| Crystal | Space group | System | Functional | Remark | Result |
|---|---|---|---|---|---|
| intermetallic Rh₈Al | #139 | - | ML-DFT (r2SCAN) | - | estimated band gap 0.0 eV |
| calcium aluminum vanadium oxide (Ca₁₀AlVO₁₅) | #1 | - | ML-PBE0 | without LO-TO splitting | highest zone-center phonon frequency 757 cm-1 |
| amorphous P56Co44 at 2.384 g/cm³ | - | - | ML-DFT (r2SCAN) | a learned potential made the glass | static dielectric constant 19 |
| intermetallic LaMg₄Zn₂ | #65 | - | ML-DFT (r2SCAN) | - | bulk modulus 49 GPa |
| intermetallic GdMnAl₄ | #63 | (001)-oriented surface | ML-RPBE | - | adsorption energy of H by RPBE -0.4 eV |
| Ni(111) on SrMoO4(112) (scheelite structure) | - | - | ML-r2SCAN+rVV10 | this method failed a lab check | work of separation 0.9 J/m² |
| P63/mmc Ti(10-10) on Pm-3m KZnF3(100) | - | - | ML-r2SCAN+rVV10 with HSE06 band edges | this method failed a lab check | electron barrier 1.5 eV |
| Cd0.0625Mg0.9375S0.75Te0.25/Hg0.5625Cd0.4375Se on ZnTe(110) | - | - | ML-HSE06 + spin-orbit coupling | this method failed a lab check | hole barrier from the first layer into the second -0.5 eV |
| intermetallic Ti₃V₄In₉ | #69 | - | ML-DFT (r2SCAN) | - | shear modulus 53 GPa |
| La2CuGaSe5 | Cmc21 | Mg on La's site, in the growth that favours it most | ML-r2SCAN+rVV10 with HSE06 band edges | further charges may be stable | formation energy with Fermi level in mid gap 1.2 eV |
| Ca₂(SO₃)₂·H₂O | #60 | - | ML-hybrid DFT (HSE06) | - | estimated band gap 6.7 eV |
| Ca3Ni on amorphous HfO2 | - | - | ML-DFT (r2SCAN) | a learned potential made the glass; this method failed a lab check | effective work function 3.3 eV |